crystal  space group  method  log-log slope of magnetic moment versus volume
Bi1 Mg1 O6 Ru1  P-31c, No. 163  ML-r²SCAN  0.12
In1 O4 Ru1  P2_1/c, No. 14  ML-r²SCAN  0.39
CaMnHfSe4  Imma  ML-r²SCAN  0.12
C1 Pd1 Ru1 Y2  P4/mmm, No. 123  ML-r²SCAN  3.51
Ni1 Pt5 V2  I4/mmm, No. 139  ML-r²SCAN  2.17
Mn2LaCeS6  R3  ML-r²SCAN  0.29
Co1 Rh1 V6  Pm-3, No. 200  ML-r²SCAN  7.53
Ni2 V1  Immm, No. 71  ML-r²SCAN  7.71
Ca2 O6 Ta1 V1  P2_1/c, No. 14  ML-r2SCAN+U  0.23
Ba3 S7 V2  P6_3, No. 173  ML-r2SCAN+rVV10  0.21
MnNi14Si  Cmmm  ML-r²SCAN  0.80
Cr2Ge  P-3m1  ML-r²SCAN  1.36